Values estimated by a neural network for known or invented materials.

We ran ML-r2SCAN+rVV10 with HSE06 band edges on MoP(0001)/TiO2(101) (I4_1/amd) (remark: this method failed a lab check) and found that its Schottky barrier to the conduction band is 0.17 eV.
When Pm-3m Cu3Au(110) on R-3c LaAlO3(10-14) is calculated with ML-r2SCAN+rVV10 with HSE06 band edges (remark: this method failed a lab check), the Schottky barrier to the conduction band is 1.66 eV.
We ran ML-r2SCAN+rVV10 with HSE06 band edges on TiSe2(0001)/La4O4Se3(100) (remark: this method failed a lab check) and found that its Schottky barrier to the conduction band is 1.88 eV.
We ran ML-r2SCAN+rVV10 with HSE06 band edges on In(001)/CdTe(110) (remark: this method failed a lab check) and found that its Schottky barrier to the conduction band is 0.39 eV.
When Co2Si(001)/GaS(0001) is calculated with ML-r2SCAN+rVV10 with HSE06 band edges (remark: this method failed a lab check), the Schottky barrier to the conduction band is 0.64 eV.
When Er(0001)/AgGaS2(110) is calculated with ML-r2SCAN+rVV10 with HSE06 band edges (remark: this method failed a lab check; 4f levels left out), the Schottky barrier to the conduction band is 0.36 eV.
We ran ML-r2SCAN+rVV10 with HSE06 band edges on AuSn(10-10)/Sr3GeO(100) (remark: this method failed a lab check) and found that its Schottky barrier to the conduction band is 0.71 eV.
We ran ML-r2SCAN+rVV10 with HSE06 band edges on TaN(10-10) (P-6m2)/Ca2Al2O5(110) (remark: this method failed a lab check) and found that its Schottky barrier to the conduction band is 3.31 eV.
When Pm-3m Ni3Si(110) on Pm-3m CsBr(110) is calculated with ML-r2SCAN+rVV10 with HSE06 band edges (remark: this method failed a lab check), the Schottky barrier to the conduction band is 1.93 eV.
When Cr3C(011)/KAlF4(001) is calculated with ML-r2SCAN+rVV10 with HSE06 band edges (remark: this method failed a lab check), the Schottky barrier to the conduction band is 2.97 eV.
We ran ML-r2SCAN+rVV10 with HSE06 band edges on FeCo(110)/Cu2O(110) (remark: this method failed a lab check) and found that its Schottky barrier to the conduction band is 0.95 eV.
When W2B(211)/NaHF2(01-12) is calculated with ML-r2SCAN+rVV10 with HSE06 band edges (remark: this method failed a lab check), the Schottky barrier to the conduction band is 3.01 eV.
We ran ML-r2SCAN+rVV10 with HSE06 band edges on NdCd(110)/InN(10-10) (remark: this method failed a lab check; 4f levels left out) and found that its Schottky barrier to the conduction band is -0.78 eV.
We ran ML-r2SCAN+rVV10 with HSE06 band edges on PdAs2(100)/InAs(110) (remark: this method failed a lab check) and found that its Schottky barrier to the conduction band is -0.25 eV.
When WP2(021)/AlGaN2(100) [wurtzite (11-20)], lattice match 2 is calculated with ML-r2SCAN+rVV10 with HSE06 band edges (remark: this method failed a lab check), the Schottky barrier to the conduction band is 1.59 eV.
We ran ML-r2SCAN+rVV10 with HSE06 band edges on HfGe2(010)/Pr2O2S(01-11), lattice match 2 (remark: this method failed a lab check; 4f levels left out) and found that its Schottky barrier to the conduction band is 0.81 eV.